Estimated by a model fitted to DFT

formula	theory	remark	work of separation [J/m²]
RbTmO2(10-14) covered by TaN(11-20) (P-6m2)	ML-predicted r2SCAN+rVV10	this method failed a lab check: work of separation	1.8